Estimates, from a fitted model

# ML-estimated band-gap energy [eV]; ML-estimated formation enthalpy [eV per atom]
K4Sn0.98Ge0.02S4 (P-42_1c, #114) is 2.89 -1.3
MgIr2O6 is 0.56 -1.3
Tb2Pb(SeO)2 is 1.81 -2.4
ZrTlAsS4 is 1.73 -0.9
BaSr5S5.98Se0.02 is 3.98 -2.4
Tl4GeO4 is 2.39 -1.1
Rb2LiCaRuF9 is 2.78 -3.1
HoNi0.874Nb0.046Sb (F-43m) is 0.28 -0.9
GaCuSiTe4 is 1.21 -0.28
Cs2Mg2AlBr3Cl6 is 6.44 -2.1
CrSnTe3 is 0.20 -0.31
HfSnTe4 is 0.40 -0.60
ZnHgS3.95Se0.05C4N4 is 3.27 0.16
Pb2HCl5F5P (P-1) is 5.15 -1.7
La2ZnTe4 is 1.03 -1.4
Pb4Ti2Ta2O13 is 3.38 -2.5
In1.95Pb0.05O3 is 3.48 -1.9
Nd3O4 is 4.20 -3.7
C10H8Br2Ga is 2.97 0.02
Na2TiCu2Se2S3 is 1.02 -1.0
GaV3.85Mo0.15S8 is 0.25 -1.1
Fe0.97Mo0.03As4 is 0.19 -0.17
RbAgSe is 1.41 -0.79
H10SeO8 is 5.80 -1.0